Surrogate-model predictions

[ML-estimated r2SCAN+rVV10] interface between Pb(111) and YB-terminated aluminium diboride-structured YB2(11−21) (remark: this method has passed no lab check, and failed one on pairs that react): work of separation = 1.32 J/m^2
[ML-estimated r2SCAN+rVV10] Hf3Si2(100) (P4/mbm) covered by YbIn(110) (Pm-3m): work of separation = 2.37 J/m^2
[ML-estimated r2SCAN+rVV10] Ba3W2O9(01-12) (R-3c) covered by Hf3Ge2(110) (P4/mbm) (remark: this method failed a lab check: work of separation): work of separation = 1.66 J/m^2
[ML-estimated r2SCAN+rVV10] Mo3B2(100) (P4/mbm) covered by Fe3C(110) (Pnma): work of separation = 4.51 J/m^2
[ML-estimated r2SCAN+rVV10] PbTi3O7(101) (P2_1/m) covered by In(110) (I4/mmm) (remark: this method failed a lab check: work of separation): work of separation = 0.64 J/m^2
[ML-estimated r2SCAN+rVV10] Ba3SnO(110) (Pm-3m) covered by Ir2Si(100) (Pnma): work of separation = 2.21 J/m^2
[ML-estimated r2SCAN+rVV10] Mo3Si(100) (Pm-3n) covered by Cu(100) (Fm-3m): work of separation = 3.88 J/m^2
[ML-estimated r2SCAN+rVV10] HfMo2(100) (Fd-3m) covered by YGa2(0001) (P6/mmm): work of separation = 3.58 J/m^2